Calculated results with some random noise added

[approximate HSE06] polar orthorhombic HfO2, nearest-neighbor pair of Y on the Hf site and a La atom occupying a Hf site (remark: the host may rearrange around La_Hf–Y_Hf(+2); the host may rearrange around La_Hf–Y_Hf(+1)): transition level above valence band (+2/+1) = 0.2 eV